PtAg4Te (C2/m) by ML-r²SCAN => ε_2 at 0.5 eV excluding the intraband (Drude) term 33.7
TiAl4Au (F-43m) by ML-r²SCAN => ε_2 at 0.5 eV excluding the intraband (Drude) term 52
Zr2Zn3Si2 (C2/m) by ML-r²SCAN => ε_2 at 0.5 eV excluding the intraband (Drude) term 43.7
ZrAl3Ni2AgGe (Cmm2) by ML-r²SCAN => ε_2 at 0.5 eV excluding the intraband (Drude) term 42.9
YZr2Bi3 (Immm) by ML-r²SCAN => ε_2 at 0.5 eV excluding the intraband (Drude) term 24.8
AcSn2Na2 (Cmcm) by ML-r2SCAN+rVV10 => ε_2 at 0.5 eV excluding the intraband (Drude) term 15.9
MgPd9Zn2 (P4/mmm) by ML-r²SCAN => ε_2 at 0.5 eV excluding the intraband (Drude) term 86
Y2AsS (P63/mmc) by ML-r²SCAN => ε_2 at 0.5 eV excluding the intraband (Drude) term 7.1
Co6LaTi2 (P6/mmm) by ML-r²SCAN => ε_2 at 0.5 eV excluding the intraband (Drude) term 57
Ce3Rh4Si4 (Immm) by ML-r²SCAN => ε_2 at 0.5 eV excluding the intraband (Drude) term 71
LiPd4GaSn2 (R-3m) by ML-r²SCAN => ε_2 at 0.5 eV excluding the intraband (Drude) term 32.6
Zr2Ir4ZnGe3 (P-4m2) by ML-r²SCAN => ε_2 at 0.5 eV excluding the intraband (Drude) term 49
Hf5ScNi8Ge8 (Cm) by ML-r²SCAN => ε_2 at 0.5 eV excluding the intraband (Drude) term 27.5
ZnGa (Pm) by ML-r²SCAN => ε_2 at 0.5 eV excluding the intraband (Drude) term 69
Ba6LiSc16Cu6Ag (Immm) by ML-r²SCAN => ε_2 at 0.5 eV excluding the intraband (Drude) term 61
InGeSb (P6_3mc) by ML-r2SCAN+rVV10 => ε_2 at 0.5 eV excluding the intraband (Drude) term 13.7